{"compound": "F-43m ZnTe(111)A/R-3m Ba3P2O8(01-15)", "method": "ML-r2SCAN+rVV10 with HSE06 band edges", "E_c(film) - E_c(substrate) [eV]": -1.65}
{"compound": "Fm-3m K2SiF6(111)/F-43m ZnSe(110)", "method": "ML-r2SCAN+rVV10 with HSE06 band edges", "E_c(film) - E_c(substrate) [eV]": 4.41}
{"compound": "P63/mmc MoS2(0001)/P21/c Ba2TiO4(010)", "method": "ML-r2SCAN+rVV10 with HSE06 band edges", "E_c(film) - E_c(substrate) [eV]": -4.08}
{"compound": "Cmc21 Rb2S3(110)/C2/m In2Ge2O7(110)", "method": "ML-r2SCAN+rVV10 with HSE06 band edges", "E_c(film) - E_c(substrate) [eV]": 1.41}
{"compound": "Pa-3 PtP2(100)/I4/mmm Na2HgO2(001), coincidence cell 2", "method": "ML-r2SCAN+rVV10 with HSE06 band edges", "E_c(film) - E_c(substrate) [eV]": -0.98}
{"compound": "P42/nmc ZrO2(101)/F-43m AlP(110)", "method": "ML-r2SCAN+rVV10 with HSE06 band edges", "E_c(film) - E_c(substrate) [eV]": 0.54}
{"compound": "Fm-3m K2PdCl6(110)/R-3c Al2O3(0001)", "method": "ML-r2SCAN+rVV10 with HSE06 band edges", "E_c(film) - E_c(substrate) [eV]": -5.64}
{"compound": "R-3m RbLuO2(0001)/Cmc21 K2S3(110)", "method": "ML-r2SCAN+rVV10 with HSE06 band edges", "E_c(film) - E_c(substrate) [eV]": 3.18}
{"compound": "C2/m Al2O3(100) on I4/mmm RbAgO(110)", "method": "ML-r2SCAN+rVV10 with HSE06 band edges", "E_c(film) - E_c(substrate) [eV]": 2.23}
{"compound": "Fm-3m SrF2(111)/Pnma ScAlO3(110)", "method": "ML-r2SCAN+rVV10 with HSE06 band edges", "E_c(film) - E_c(substrate) [eV]": -0.26}
{"compound": "Pnma CuSbS2(001)/P-3m1 Ge2As2Te5(0001)", "method": "ML-r2SCAN+rVV10 with HSE06 band edges", "E_c(film) - E_c(substrate) [eV]": 0.55}
{"compound": "Fm-3m SrF2(110)/Pnma La2TiO5(001)", "method": "ML-r2SCAN+rVV10 with HSE06 band edges", "E_c(film) - E_c(substrate) [eV]": 1.14}
{"compound": "I4/mmm SrO2(001)/F-43m AlP(100)", "method": "ML-r2SCAN+rVV10 with HSE06 band edges", "E_c(film) - E_c(substrate) [eV]": 1.45}
{"compound": "P21/c ZrO2(110)/I4/mmm SrO2(001)", "method": "ML-r2SCAN+rVV10 with HSE06 band edges", "E_c(film) - E_c(substrate) [eV]": 0.01}
{"compound": "Fm-3m Na2O(111)/Pmmn CrSBr(001)", "method": "ML-r2SCAN+rVV10 with HSE06 band edges", "E_c(film) - E_c(substrate) [eV]": 2.47}
{"compound": "F-43m CdTe(111)B/P63/mmc WSe2(0001)", "method": "ML-r2SCAN+rVV10 with HSE06 band edges", "E_c(film) - E_c(substrate) [eV]": 0.25}